Approximate values: calculated results with some random noise added.

Within approximate r²SCAN, the substitutional dopant energy in the sixth germanium atomic layer from the interface, referenced to the primary interface site for Zn in place of Ge or Si at the interface of Si0.5Ge0.5 on Ge(001) (1.55×10¹⁴ per cm²) (remark: the alloy is an ordered stand-in) comes to 0.0 eV.
Turning to the Al_La-Al_La complex in hexagonal lanthanum oxide (P3̄m1) (remark: some electrons of Al_La–Al_La(-2) may be the host's own), the approximate HSE charge-state transition level (2-/0) under the CBM amounts to about 0.39 eV.
This section concerns interstitial Fe (Feᵢ) diffusion in tetragonal tin dioxide (SnO₂) (P4₂/mnm, rutile, 3+ charge state, unpaired electrons: 5), whose E_mig along [0 0 1] in approximate HSE is 0.5 eV.
At the approximate r²SCAN level, the interfacial segregation energy relative to bulk GaN for an interstitial chlorine atom at the interface of AlN grown on (0001)-oriented GaN (2.85 x 10^14 cm^-2) is -0.2 eV.
According to approximate r²SCAN+rVV10 with HSE06 band edges, the p-type barrier height for a cubic TaIr₃(110)/cubic BAs(110) stack (remark: this method failed a lab check: a barrier's change between two metals on one substrate) equals 0.9 eV.
With the approximate HSE functional, the charge-state transition level (0/1+) referenced to the VBM for the W_Hf-Ba_Hf complex in m-hafnium oxide works out to 1.28 eV.
This section concerns the Zn_Ga-Fe_Ga complex in beta-gallium oxide, whose E_bind for neutral pair from neutral constituents (positive = bound) in approximate HSE is about 0.48 eV.
Method: approximate HSE06+SOC; property: segregation energy with respect to a bulk site; structure: the boron interstitial at site 2, 1-fold coordinated by titanium, in an amorphous Ti₀.₃₃(Si,Ge)0.67 contact layer on Si₀.₅Ge₀.₅ (sample 4); value: -0.35 eV.
The value we adopt for the approximate r²SCAN segregation energy per point defect of a (101̄2) grain boundary in ruthenium with carbon occupying interstitial position 2 is about -1.15 eV.
